Machine-learning estimates, not calculations

Calculations on P4/mbm Hf3Ge2(110) on Pm-3m CsAu(110) with ML-r2SCAN+rVV10 (remark: this method failed a lab check: work of separation) yield a work of separation of 1.8 J/m². Calculations on pyrochlore Gd2Sn2O7(110) on cubic pyrochlore Ca2Nb2O7(110) with ML-r2SCAN+rVV10 yield a work of separation of 2.6 J/m². With ML-r2SCAN+rVV10, we obtain for CaF2-type NiSi2(111) on B2 SmRh(110) a work of separation of 2.9 J/m². With ML-r2SCAN+rVV10, we obtain for monoclinic Ir4Si5(100) on cubic NbN(100) a work of separation of 2.2 J/m². Calculations on cubic LaRu2(111) on tetragonal Ca4As2O(001) with ML-r2SCAN+rVV10 (remark: this method failed a lab check: work of separation) yield a work of separation of 1.5 J/m². With ML-r2SCAN+rVV10, we obtain for cubic PbSe(100) on orthorhombic CaSO4(010) a work of separation of 0.3 J/m². Calculations on hexagonal C(0001) on hexagonal LaGa2(0001) with ML-r2SCAN+rVV10 yield a work of separation of 1.5 J/m². With ML-r2SCAN+rVV10, we obtain for cubic TbHg(100) on cubic CoCr2O4(100) (remark: this method failed a lab check: work of separation) a work of separation of 4 J/m². Calculations on tetragonal TaMoN(001) on face-centered cubic Rh(100) with ML-r2SCAN+rVV10 yield a work of separation of 3.1 J/m². Calculations on I4/mcm Ba3SiO5(001) on Fm-3m SrO(100) with ML-r2SCAN+rVV10 yield a work of separation of 0.7 J/m². Calculations on orthorhombic YCuS2(001) on cubic GaAs(111)B with ML-r2SCAN+rVV10 yield a work of separation of 0.7 J/m². Calculations on Tl(0001) on Nb2O5(111) (B-type pentoxide structure) with ML-r2SCAN+rVV10 (remark: this method failed a lab check: a work of adhesion's change between two substrates) yield a work of separation of 0.5 J/m². With ML-r2SCAN+rVV10, we obtain for cubic ZrC(100) on hexagonal SrPd5(10-10) a work of separation of 3.1 J/m². Calculations on Pm-3m CoAl(110) on Im-3m Li(111) with ML-r2SCAN+rVV10 yield a work of separation of 2.1 J/m². With ML-r2SCAN+rVV10, we obtain for body-centered cubic Nb(110) on trigonal CaCd2Sb2(0001) (remark: this method failed a lab check: work of separation) a work of separation of 1.9 J/m². With ML-r2SCAN+rVV10, we obtain for Nb(110) on TaN(001) (rock salt type) (remark: this method has passed no lab check, and failed one on pairs that react) a work of separation of 3.3 J/m².